formula & symmetry & system & functional & remark & result \\
\hline
Bi2Zr3Te3F30 & P-1 & - & ML-r2SCAN & - & static εr 11.9 \\
Y6SrTeON7 & P4/mmm & - & ML-r2SCAN+rVV10 & - & predicted band gap 0.00 eV \\
Ba2SnO4(001) (I4/mmm) grown on Sr3SiO5(101) (P4/ncc) & - & - & ML-r2SCAN+rVV10 with HSE06 band edges & - & Ev(Ba2SnO4) - Ev(Sr3SiO5) -0.12 eV \\
Mn5Co2S8 & Cm & - & ML-r2SCAN & - & predicted band gap 0.03 eV \\
W3Al2Ba6O18(001) surface & Immm & - & ML-r2SCAN & - & surface energy γ 0.75 J/m2 \\
Bi2ZnZr & P4/nmm & migration of the Zn interstitial, path: the easiest & ML-r2SCAN+rVV10 on a learned potential's paths & - & activation barrier for hopping 0.31 eV \\
Mg15CuS16(101) surface & I4/mmm & - & ML-r2SCAN & - & ionisation energy 5.51 eV \\
Pd2Te & P63/mmc & - & ML-r2SCAN & - & ρ(300 K) 27.6 micro-ohm cm \\
C19H12ClNO & P21 & - & ML-r2SCAN+rVV10 & - & effective mass of electrons 6.6 m_0 \\
interface between Tl(0001) and ZrSi(210) & - & - & ML-r2SCAN+rVV10 & this method failed a lab check & ideal work of separation (W_sep) 1.27 J/m2 \\
AlSiP & P3m1 & S_P center & ML-DD-RSH-CAM & further charges may be stable & transition level ε(+1/0) measured from the VBM 1.70 eV \\
ScS(112) surface & I41md & - & ML-r2SCAN & - & surface energy γ 1.02 J/m2 \\
La4Si2O7Se3 & I41/amd & Mg_La center, Δμ at the growth limit of lowest defect ΔHf & ML-r2SCAN with HSE06 band edges & further charges may be stable & formation energy (EF = Eg/2) 0.74 eV \\
HfRu(110) (Pm-3m)/CaZn2P2(0001) (P-3m1) & - & - & ML-r2SCAN+rVV10 with HSE06 band edges & this method failed a lab check & φBn 0.60 eV \\
Hf impurity in Ru at T = 400 K & - & - & ML-r2SCAN & - & Gibbs energy of GB segregation -0.50 eV \\
MoZn2O5(120) surface & Ama2 & - & ML-r2SCAN & - & surface energy γ 0.51 J/m2 \\